Estimated by a model fitted to DFT

1. polar orthorhombic HfO2 [Pca21], single Al atom replacing Hf with Ba occupying one Hf site as its nearest neighbour: estimated HSE06 (remark: shallow levels aren't counted) position of the 0/-1 level above the VBM 1 eV
2. 4H-SiC, oxygen atom at an interstitial site beside platinum on the carbon site: surrogate HSE06 (remark: shallow levels aren't counted) energy of the -1/-2 transition above the valence band top 2.7 eV